Formula  Space group  Case  Method  Formation energy before relaxation [eV]
V3CN  P-421m  neutral N vacancy, N-rich  ML-DFT (r2SCAN)  3.07
Ca3 Cd4 Hg1 S6 Se2  I4mm, tetragonal  V_Se^0, Se-rich  ML-r²SCAN+rVV10  2.71
F6 Pd1 Sr2  Cmce, orthorhombic  V_F^0, F-rich  ML-DFT (r2SCAN)  4.96
Al1 B6 Mg1 Y1  Pmma, orthorhombic  V_Y^0, Y-rich  ML-DFT (r2SCAN)  4.97
Au1 Sn4 Ti5  P4/mmm, tetragonal  V_Sn^0, Sn-rich  ML-DFT (r2SCAN)  2.16
Ca2 N1 O3 P1  Pnma, orthorhombic  V_Ca^0, Ca-rich  ML-DFT (r2SCAN)  8.7
Ag1 Ca3 La2 Sr3  P4/nmm, tetragonal  V_Ag^0, Ag-rich  ML-DFT (r2SCAN)  1.09
MnVS3  P21/m  neutral V vacancy, V-rich  ML-DFT (r2SCAN)  4.13